| Compound | Space group | Functional | κ_L (avg., isotopically pure, 300 K, r2SCAN-BTE) [W/m·K] |
|---|---|---|---|
| orthorhombic Mg3Li4P4 | Immm, no. 71 | ML-r2SCAN | 3.6 |